Calculated results with some random noise added

Calculations on F on O's site next to Ga on Zr's site in monoclinic ZrO2 (P21/c) with approximate HSE06 (remark: the host may rearrange around F_O–Ga_Zr(+2); the host may rearrange around Ga_Zr(+1)) yield a binding energy (positive if they attract) (F_O(+1) + Ga_Zr(+1) → F_O–Ga_Zr(+2)) of -0.25 eV.

With approximate HSE06, we obtain for Sc on Ga's site next to interstitial N in wurtzite GaN (P63mc) a binding energy (positive if they attract) (Sc_Ga(0) + N_i(+2) → Sc_Ga–N_i(+2)) of 0.51 eV.

Calculations on W on Hf's site next to Y on Zr's site in HfZrO4 (Pc) (an ordered alloy) with approximate HSE06 (remark: some electrons of W_Hf–Y_Zr(-7) may be the host's own; W_Hf–Y_Zr(-7) may not be converged; some electrons of W_Hf(-6) may be the host's own; W_Hf(-6) may not be converged; the host may rearrange around W_Hf(-6)) yield a binding energy (positive if they attract) (W_Hf(-6) + Y_Zr(-1) → W_Hf–Y_Zr(-7)) of -0.63 eV.

Calculations on the complex formed by a substitutional silicon dopant and a substitutional magnesium dopant in diamond (C) with approximate HSE06 yield a binding energy (positive if they attract) (Mg_C(-1) + Si_C(0) → Mg_C–Si_C(-1)) of 0.35 eV.

Calculations on the complex formed by niobium replacing hafnium and lutetium replacing hafnium in monoclinic HfO2 with approximate HSE06 yield a binding energy (positive if they attract) (between neutral defects) of 3.46 eV.

With approximate HSE06, we obtain for the complex formed by magnesium replacing silicon and magnesium replacing silicon in β-Si3N4 (remark: the host may rearrange around Mg_Si–Mg_Si(-1)) a binding energy (positive if they attract) (Mg_Si(-1) + Mg_Si(0) → Mg_Si–Mg_Si(-1)) of 1.13 eV.

Calculations on the complex formed by a magnesium monovacancy and lithium replacing magnesium in MgO with approximate HSE06 yield a binding energy (positive if they attract) (Li_Mg(-1) + v_Mg(0) → Li_Mg–v_Mg(-1)) of -0.07 eV.

With approximate HSE06, we obtain for the complex formed by carbon replacing silicon and carbon replacing oxygen in quartz (SiO2) (P3_221) (remark: C_O–C_Si(-2) has rearranged away from the named sites) a binding energy (positive if they attract) (C_O(-2) + C_Si(0) → C_O–C_Si(-2)) of 1.6 eV.

With approximate HSE06, we obtain for F on C's site next to Ge on Si's site in 4H-SiC (P63mc) a binding energy (positive if they attract) (F_C(+1) + Ge_Si(0) → F_C–Ge_Si(+1)) of 0.39 eV.

Calculations on the complex formed by zinc replacing indium and beryllium replacing indium in InP with approximate HSE06 yield a binding energy (positive if they attract) (Fermi level at mid-gap) of -0.21 eV.

Calculations on the bismuth–vacancy pair (E center) in Si with approximate HSE06 (remark: the host may rearrange around v_Si(-2)) yield a binding energy (positive if they attract) (Bi_Si(+1) + v_Si(-2) → Bi_Si–v_Si(-1)) of 2.02 eV.

With approximate HSE06, we obtain for Si on In's site next to W on In's site in bixbyite In2O3 (Ia-3) a binding energy (positive if they attract) (between neutral defects) of 0.12 eV.